1. Sr2ZnBiSb (Cmc2_1): ML-r²SCAN+rVV10 and r²SCAN elastic constant (C12) 26 GPa